README: all listed values are machine-learned estimates of what the stated method would give and should not be cited as calculations or measurements. Some random noise has been added.

Note on interstitial C next to interstitial Li in diamond cubic Si (Fd-3m): E$_b$ (neutral defects, positive if bound) with ML-estimated HSE06 hybrid DFT is 1.09 eV.
When the VCoSi/SiGe(110) heterointerface hosting the S_i defect (remark: an idealized interface) is treated with ML-estimated r2SCAN meta-GGA, the bulk-to-interface segregation energy is -2.5 eV.
The ML-estimated r²SCAN+rVV10 value of the relaxed adhesion energy (work per area to split the interface, minimized over which surface keeps the impurity) for the interface between Ta(110) and wurtzite-type AlN(11-20) containing O at a dose of 1.3e15 cm^-2 (remark: this method failed its lab check) is 1.6 J/m².
For the Fe_{Ti}-As_{Ti} complex in rutile titanium dioxide (P42/mnm), the pair binding energy (neutral pair from neutral constituents, positive means attraction) at the ML-estimated HSE06 hybrid DFT level of theory is 3.3 eV.
For S substituting for Si sitting between the WSi2 (MoSi2 type) film and the Si(001) surface (remark: an idealized interface), the segregation energy (minimum dopant energy over interface sites minus its energy within the semiconductor) at the ML-estimated r2SCAN meta-GGA level of theory is -2.7 eV.
Going by ML-estimated r2SCAN meta-GGA, the interfacial dopant segregation energy for a substitutional Sn atom at the boundary between Si(110) and a film of NbPt2 (remark: an idealized interface) should be about -0.4 eV.
Checked the ML-estimated r2SCAN meta-GGA film-substrate work of separation (including relaxation, with the impurity remaining on the surface where it is more stable) for Cr(110) in contact with sinoite-type Si2N2O(110) across an interface containing Zr impurities at 4.0e14 cm⁻² (remark: not checked against measurements) and got 2.9 J/m².
With the ML-estimated HSE06 hybrid DFT functional, the pairing energy (positive if bound) for neutral pair from neutral constituents for the Nb–Sb complex (Nb_Ge–Sb_Si) in zinc blende SiGe (chemically ordered alloy) works out to about 1.4 eV.
Density functional theory with ML-estimated HSE06 hybrid DFT puts the binding energy (neutral pair from neutral constituents, positive if bound) for a P–Y defect pair (P_Si–Y_Ge) in zincblende Si0.5Ge0.5 (an ordered alloy) at 2.29 eV.
The table lists the ML-estimated r2SCAN meta-GGA energy of segregation (dopant at the optimal interface site minus dopant in the semiconductor) for interstitial Co at the Si(110) face beneath a layer of Er3Si5 (remark: an idealized interface) as -1.97 eV.
Next is the dopant-decorated vacancy Bi3InV in diamond-cubic Ge (Fd-3m) (remark: all defects neutral), where ML-estimated HSE06 hybrid DFT puts the total cluster binding energy at 5.54 eV.
The binding energy E_b (> 0 is attractive) for neutral defects that ML-estimated HSE06 hybrid DFT assigns to Cl on O's site next to P on Zr's site in monoclinic ZrO2 (P21/c) is about 1.11 eV.
Next is the Ti3Au/Ge(110) interface with Ta at an interstitial site (remark: an idealized interface), where ML-estimated r2SCAN meta-GGA puts the interfacial segregation energy (energy at the preferred interface site, taking the semiconductor interior as zero) at about -3.47 eV.
ML-estimated r2SCAN meta-GGA | a layer of Pd(111) on a substrate of rutile-type RuO2(100) with Cl at 4.3 atoms per nm² sandwiched between them (remark: not checked against measurements) | film-substrate work of separation (including relaxation, with the impurity remaining on the surface where it is more stable) | 0.4 J/m²
